the Ag (001)/GaN (10−10) interface was studied in ML-r2SCAN+rVV10 with HSE06 band edges, where its n-SBH equals 1.4 eV.
CuGa₂O₂₃Sc₆Tl₇ [P6₃/m] was studied in ML-r2SCAN+U, where its rigidity modulus equals 57 GPa.
Within ML-hybrid DFT (HSE06), non-crystalline Si₀.₇₁La₀.₂Al₀.₀₉O₁.₈₆ (remark: a learned potential made the glass) is found to have an estimated energy gap including band tails of 5.8 eV.
Within ML-DFT (r2SCAN), Ba₃In/amorphous Al₂O₃, with 4.5 O/nm² at the interface (remark: a learned potential made the glass; this method failed a lab check) is found to have an effective work function of 3.2 eV.